Rough figures, taken from calculations and perturbed at random

{"formula": "InGaAs2", "sg": "P-4m2", "case": "Mn(i)(+2), ordered zinc-blende, unpaired electrons: 5", "xc": "approximate r2SCAN", "kinetic barrier to long-range diffusion (within the (0 0 1) plane) [eV]": 0.78}
{"formula": "GaP", "sg": "F-43m", "case": "diffusing Ta interstitials in the 0 charge state, zinc-blende, unpaired electrons: 1", "xc": "approximate r2SCAN", "remark": "The search reached its limit of time before it had tried every likely hop, so a lower path is likelier than usual; If the spin changes on the way, to 3 unpaired electrons, the barrier in r2SCAN could be as low as 1.66 eV; If the spin changes on the way, to 3 unpaired electrons, the barrier in HSE06 could be as low as 1.70 eV", "rate-limiting migration barrier (in all three dimensions) [eV]": 2}
{"formula": "AlN", "case": "Sc_Al–V_Al complex [-3], wurtzite", "xc": "approximate r2SCAN", "migration barrier (within the (0 0 1) plane) [eV]": 2.32}
{"formula": "CdTe", "sg": "F-43m", "case": "Au on interstitial sites [+1], zinc-blende", "xc": "approximate HSE06", "rate-limiting migration barrier (in all three dimensions) [eV]": 0.34}
{"formula": "Y3Al5O12", "sg": "Ia-3d", "case": "interstitial Sb diffusion, garnet, charge -1", "xc": "approximate HSE06", "remark": "In r2SCAN a form with the displaced host atom further from the guest, or the host further rearranged, lies up to 0.4 eV below the lowest compact form; The lowest form's or the saddle's largest moves, in the smaller cell and then in HSE06, add up to over 0.8 Å, so HSE06's value is less sure", "diffusion barrier (in all three dimensions) [eV]": 0.62}
{"formula": "Si2N2O", "sg": "Cmc21", "case": "-1 state of mobile interstitial F, orthorhombic", "xc": "approximate r2SCAN", "hopping barrier for long-range diffusion (along [0 0 1]) [eV]": 1.2}
{"formula": "α-quartz SiO2", "case": "+2 state of mobile interstitial Pt", "xc": "approximate r2SCAN", "migration barrier (along [0 0 1]) [eV]": 0.76}
{"formula": "ZnTe", "case": "P on the Te site paired with a Te vacancy [-1], zinc-blende", "xc": "approximate r2SCAN", "diffusion barrier (in all three dimensions) [eV]": 2.67}